{"compound": "Ti2GdLaO7", "space_group": "P2_1", "system": "neutral V_O, O-rich", "method": "ML-r2SCAN+U", "formation energy E_f [eV]": 5.61}
{"compound": "Ba2Y2S5", "space_group": "P2/m", "system": "at 300 K", "method": "ML-r2SCAN+rVV10", "k_L (no isotope scattering) [W/mK]": 3.13}
{"compound": "CdGeN2", "space_group": "I-42d", "system": "Cd migration by the vacancy mechanism, charge: 2, path: the easiest", "method": "ML-HSE06 on a learned potential's paths", "barrier height for migration [eV]": 1.16}
{"compound": "Ag3RhV2O8(001) slab", "space_group": "C2/m", "system": "from the bulk band edges", "method": "ML-r²SCAN", "ionisation energy [eV]": 5.50}
{"compound": "Eu2Mo3O12", "space_group": "C2/c", "system": "(201) surface", "method": "ML-r²SCAN", "surface energy [J/m²]": 0.51}
{"compound": "Cu3La2Si", "space_group": "Fmmm", "method": "ML-r²SCAN", "ω_p [eV]": 2.82}
{"compound": "amorphous 95.3HfO2·4.7B2O3", "method": "ML-r2SCAN+rVV10", "remark": "a learned potential made the glass", "modulus of elasticity [GPa]": 146}
{"compound": "La3Ge", "space_group": "Pm-3m", "system": "neutral V_La, La-rich", "method": "ML-r²SCAN", "formation energy E_f [eV]": 0.65}
{"compound": "Fe6Co10Si2Ni4Ge3", "space_group": "R3m", "method": "ML-r²SCAN", "modulus of rigidity (G) [GPa]": 93}
{"compound": "H2VSeS2", "space_group": "P-1", "method": "ML-r2SCAN+rVV10", "hole eff. mass [mₑ]": 3.8}
{"compound": "amorphous Si0.97Ta0.03O1.541N0.316", "method": "ML-r²SCAN", "remark": "a learned potential made the glass", "estimated E_gap (incl. tail states) [eV]": 3.29}
{"compound": "BiAg2Cs4Sb", "space_group": "Amm2", "method": "ML-HSE", "estimated VBM–CBM gap [eV]": 1.57}